Machine-learning estimates, not calculations

When substitutional sodium on the aluminum sublattice next to a copper atom at an interstitial site in rhombohedral LaAlO3 (R-3c) is calculated with estimated HSE06 (remark: shallow levels aren't counted), the transition level above valence band (+1/0) is 0.92 eV.
When the Cd interstitial carrying total charge 0 in tetragonal ZrO2 is calculated with ML-estimated r2SCAN, the migration enthalpy is 1.38 eV.
We ran ML-estimated r2SCAN on the +3 state of P atom at an interstitial site in InGaZnO4 (P2/m) (ordered crystalline) and found that its hopping barrier for long-range diffusion is 1.59 eV.
When the Sc_Si-Sc_Si complex in α-quartz SiO2 is calculated with surrogate HSE06 (remark: shallow levels aren't counted), the +1/0 thermodynamic level (from VBM) is 0.73 eV.
We ran ML-HSE06 on a nearest-neighbor pair of a Ni atom at an interstitial site and an extra, interstitial Li atom in 4H-SiC and found that its equilibrium binding energy at the conduction band's bottom is 1.09 eV.
We ran surrogate HSE06 on Mo at a site normally held by La directly beside one Hf atom in place of a host La atom in hexagonal La2O3 (P-3m1) (remark: shallow levels aren't counted) and found that its ε(+2/+1) − E_V is 3.84 eV.
We ran ML-predicted HSE06 on a nearest-neighbor pair of a C interstitial and an Al atom occupying a Si site in beta-Si3N4 (remark: shallow levels aren't counted) and found that its transition level above valence band (-2/-3) is 4.51 eV.
When Co migration by the interstitial mechanism in Y2O3 (Ia-3) (bixbyite, charge +3) is calculated with ML-predicted r2SCAN, the migration enthalpy is 1.64 eV.
When one Si atom in place of a host S atom and one Zr atom in place of a host Zn atom side by side in zinc-blende ZnS (F-43m) is calculated with ML-HSE06 (remark: shallow levels aren't counted), the thermodynamic +2/+1 level above the valence band is 0.54 eV.
When the Hf_In substitutional defect and a single Mn interstitial side by side in bixbyite In2O3 is calculated with estimated HSE06, the reaction energy gain for Hf_In(+1) + Mn_i(+2) → Hf_In–Mn_i(+3) is -0.74 eV.
When substitutional K on the B sublattice paired with a Co atom at an interstitial site in cubic BN is calculated with ML-estimated HSE06, the binding energy when E_F lies at the conduction band's bottom is 1.1 eV.
We ran ML-predicted HSE06 on the Re-on-Hf substitution adjacent to La on the Hf sublattice in polar orthorhombic HfO2 and found that its stabilization energy of the pair in La_Hf(-1) + Re_Hf(-3) → La_Hf–Re_Hf(-4) is -0.05 eV.
When C at an interstitial site as a nearest neighbour of Si substituting for C in diamond (C) is calculated with ML-HSE06, the energy released by the reaction Si_C(0) + C_i(+1) → Si_C–C_i(+1) is 1.29 eV.
When Mn on Ge's site next to interstitial Co in zinc-blende SiGe (an ordered alloy) is calculated with ML-predicted HSE06 (remark: shallow levels aren't counted), the transition level above valence band (+1/0) is 0.35 eV.
When the interstitial Ni atom with charge +1 in silicon is calculated with ML-r2SCAN, the migration barrier is 0.23 eV.
We ran estimated HSE06 on rhenium replacing a zinc atom paired with an extra, interstitial nickel atom in wurtzite ZnO and found that its binding energy (positive if they attract) (Fermi level at the valence band's top) is -2.58 eV.
We ran ML-predicted HSE06 on one I atom in place of a host O atom with a single Nb atom replacing Ti as its nearest neighbour in anatase (TiO2) and found that its binding energy of the +6 complex is -0.5 eV.
When one Ga atom in place of a host O atom in the first coordination shell of As at a site normally held by Hf in zircon-type HfSiO4 is calculated with ML-predicted HSE06 (remark: shallow levels aren't counted), the energy of the +1/0 transition above the valence band top is 3.08 eV.
When K on Al's site next to Sr on Al's site in wurtzite AlN (P63mc) is calculated with ML-HSE06, the binding energy of the pair in charge state +2 is 0.95 eV.
When Ge at an Al site next to S on the O site in α-Al2O3 is calculated with surrogate HSE06 (remark: shallow levels aren't counted), the transition level above valence band (-1/-3) is 7.6 eV.
When a complex of Y on the Ga sublattice and one Mg atom in place of a host Ga atom at nearest-neighbour separation in wurtzite GaN (P63mc) is calculated with ML-predicted HSE06, the binding energy (positive if they attract) (between neutral defects) is 0.08 eV.
When a complex of B at a Si site and Y on the Si site in sinoite (Si2N2O) is calculated with ML-predicted HSE06, the charge-conserving binding energy for B_Si(0) + Y_Si(+1) → B_Si–Y_Si(+1) is 1.41 eV.
We ran ML-predicted HSE06 on the +1 state of interstitial Br in bixbyite Sc2O3 and found that its activation energy for migration is 1.61 eV.
When the Al-on-In substitution and the Zn_In substitutional defect side by side in zinc-blende InP is calculated with ML-HSE06, the binding energy of the complex formed via Al_In(0) + Zn_In(-1) → Al_In–Zn_In(-1) is -0.03 eV.
When the 1NN complex of C at a site normally held by O with one Fe atom in an interstitial position in ceria (CeO2) (Fm-3m) is calculated with ML-estimated HSE06 (remark: shallow levels aren't counted), the (+1/0) level measured from the valence band maximum is 2.49 eV.
We ran ML-predicted HSE06 on a missing S atom beside substitutional Nb on the Mo sublattice in molybdenite (MoS2) (P63/mmc) and found that its equilibrium binding energy at the conduction band's bottom is -0.53 eV.
When an extra Fe atom between lattice sites directly beside substitutional Hf on the Ga site in β-Ga2O3 is calculated with ML-estimated HSE06, the binding energy of the complex formed via Hf_Ga(+1) + Fe_i(0) → Hf_Ga–Fe_i(+1) is 0.1 eV.
When interstitial Zr carrying total charge +4 in CdTe (F-43m) (zinc-blende) is calculated with estimated r2SCAN, the migration barrier is 1.55 eV.
We ran ML-estimated r2SCAN on interstitially diffusing I in the +1 charge state in SnO (P4/nmm) (tetragonal) and found that its migration barrier is 0.5 eV.